H9C10ClO5 (No. 2) by ML-r2SCAN + spin-orbit coupling => r2SCAN gap with the coupling 2.46 eV
Bi1 Mg1 O4 Tl1 (No. 63) by ML-r2SCAN + spin-orbit coupling => r2SCAN gap with the coupling 1.12 eV
Ba1 F6 Hg2 (No. 162) by ML-r2SCAN + spin-orbit coupling => r2SCAN gap with the coupling 2.77 eV
O9 V2 Zn4 (No. 4) by ML-r2SCAN + spin-orbit coupling => r2SCAN gap with the coupling 2.74 eV
Cs1 Na2 O4 Ta1 (No. 121) by ML-r2SCAN + spin-orbit coupling => r2SCAN gap with the coupling 4.66 eV
B1 P1 Se3 Te1 (No. 1) by ML-r2SCAN + spin-orbit coupling => r2SCAN gap with the coupling 0.83 eV
Ba2 O7 Ta2 (No. 12) by ML-r2SCAN + spin-orbit coupling => r2SCAN gap with the coupling 4.78 eV
Ag1 Au1 Ba1 F6 (No. 5) by ML-r2SCAN + spin-orbit coupling => r2SCAN gap with the coupling 0.64 eV
O4 P4 Se7 Sn1 W1 (No. 160) by ML-r2SCAN + spin-orbit coupling => r2SCAN gap with the coupling 0.81 eV
Br4 K1 Sc1 (No. 13) by ML-r2SCAN + spin-orbit coupling => r2SCAN gap with the coupling 3.39 eV
Al2 Be5 P4 Sb4 Si2 (No. 2) by ML-r2SCAN + spin-orbit coupling => r2SCAN gap with the coupling 0.79 eV
Fe1 Ni1 Sb2 Zr2 (No. 122) by ML-r2SCAN + spin-orbit coupling => r2SCAN gap with the coupling 0.87 eV
CsHgTeO3 (Pmc21) by ML-r2SCAN + spin-orbit coupling => r2SCAN gap with the coupling 2.57 eV
NbPW3O14 (Pca21) by ML-r2SCAN + spin-orbit coupling => r2SCAN gap with the coupling 2.20 eV
Ca1 Mn4 Se8 Sn2 Sr1 (No. 2) by ML-r2SCAN + spin-orbit coupling => r2SCAN gap with the coupling 1.25 eV
C8HCl4O2K (No. 14) by ML-r2SCAN + spin-orbit coupling => r2SCAN gap with the coupling 2.85 eV
Al8 Cl16 F16 K1 Tl7 (No. 15) by ML-r2SCAN + spin-orbit coupling => r2SCAN gap with the coupling 4.51 eV
Hf3 Lu4 O3 S12 Sb2 (No. 15) by ML-r2SCAN + spin-orbit coupling => r2SCAN gap with the coupling 1.60 eV
Fr2 Li4 O5 Pb1 (No. 3) by ML-r2SCAN + spin-orbit coupling => r2SCAN gap with the coupling 2.02 eV
Al1 Hg1 In1 Se3 Te1 (No. 1) by ML-r2SCAN + spin-orbit coupling => r2SCAN gap with the coupling 1.22 eV
As1 Ca2 In1 O6 (No. 225) by ML-r2SCAN + spin-orbit coupling => r2SCAN gap with the coupling 2.16 eV
Cs6 Hg5 K4 Se10 (No. 72) by ML-r2SCAN + spin-orbit coupling => r2SCAN gap with the coupling 1.81 eV
Ca3Dy2Ge3O12 garnet by ML-r2SCAN + spin-orbit coupling (remark: 4f levels left out) => r2SCAN gap with the coupling 4.18 eV
Al1 Bi1 Ni2 Ti2 (No. 122) by ML-r2SCAN + spin-orbit coupling => r2SCAN gap with the coupling 0.56 eV
Li2BaSnSe4 (I-42m) by ML-r2SCAN + spin-orbit coupling => r2SCAN gap with the coupling 2.02 eV
Ga1 O2 Rb1 (No. 61) by ML-r2SCAN + spin-orbit coupling => r2SCAN gap with the coupling 3.78 eV
Ag2 Cl6 Se1 (No. 162) by ML-r2SCAN + spin-orbit coupling => r2SCAN gap with the coupling 2.05 eV
Y5AgTe8 (I-4) by ML-r2SCAN + spin-orbit coupling => r2SCAN gap with the coupling 1.00 eV
(C6H8N2)(C6P2F4) (No. 2) by ML-r2SCAN + spin-orbit coupling => r2SCAN gap with the coupling 3.34 eV
Rb2UF8 (Imm2) by ML-r2SCAN + spin-orbit coupling => r2SCAN gap with the coupling 2.74 eV
Ag22 Cl15 N9 Se2 Sr18 (No. 146) by ML-r2SCAN + spin-orbit coupling => r2SCAN gap with the coupling 0.56 eV
Bi1 Ga3 Mn12 O6 S9 (No. 160) by ML-r2SCAN + spin-orbit coupling => r2SCAN gap with the coupling 0.63 eV